Sc5Co2Pt (111) (space group I4/mcm, No. 140)
functional: ML-r²SCAN
E_vac − EF: 3.3 eV

Sn3AlIn2 (11-4) (space group C2/m, No. 12)
functional: ML-r²SCAN
E_vac − EF: 4.1 eV

GaY2Mo4 (0001) (space group R-3m, No. 166)
functional: ML-r2SCAN+rVV10
E_vac − EF: 2.9 eV

Al6NiN (space group F4132), (110) surface
functional: ML-r²SCAN
E_vac − EF: 4.1 eV

Ti2WIn (101) (space group P4/mmm, No. 123)
functional: ML-r²SCAN
E_vac − EF: 4.0 eV

HfMo3Te3 (11-20) (space group P63/m, No. 176)
functional: ML-r2SCAN+rVV10
E_vac − EF: 4.3 eV

PdInGa2 (130) (space group Cmcm, No. 63)
functional: ML-r²SCAN
E_vac − EF: 4.3 eV

Tc2Mn2H3 (space group P-3m1), (10-12) surface
functional: ML-r²SCAN
E_vac − EF: 4.3 eV

SrCa5Ga6 (041) (space group Cmmm, No. 65)
functional: ML-r2SCAN+rVV10
E_vac − EF: 3.1 eV

BRh3 (001) (space group P21/m, No. 11)
functional: ML-r²SCAN
E_vac − EF: 4.9 eV

Sc4TiNi5 (010) (space group Cmmm, No. 65)
functional: ML-r²SCAN
E_vac − EF: 3.5 eV

Lu2Zn (10-10) (space group P63/mmc, No. 194)
functional: ML-r²SCAN
E_vac − EF: 3.4 eV